# Estimates from a network trained on simulations

[ML-HSE] CsNa2TlHfO4 in No. 46: predicted energy band gap = 4.13 eV
[ML-r2SCAN+rVV10 with HSE06 band edges] CuPd(110) on top of α-cristobalite-structured SiO2(101): Φ_Bn = 4.00 eV
[ML-r²SCAN] ZrPt2In7 in No. 139: predicted energy band gap = 0.00 eV
[an ML model of a dielectric-dependent hybrid with spin–orbit coupling] β-Al0.25In0.25Ga1.5O3/β-(Al0.375Ga0.625)2O3 heterojunction, coherently strained to (010)-oriented β-Al1.25In0.25Ga0.5O3 (remark: this method failed a lab check): electron barrier from the first layer into the second layer = 0.84 eV